Machine-learning estimates, not calculations

When substitutional Ag complexed with the C interstitial in Si is calculated with estimated HSE06 (remark: shallow levels aren't counted), the (0/-) defect level above the top of the valence band is 0.63 eV.

We ran estimated HSE06 on Ag on Ge's site next to Ba on Ge's site in rutile GeO2 [P42/mnm] (remark: shallow levels aren't counted) and found that its (+/0) defect level above the top of the valence band is 0.6 eV.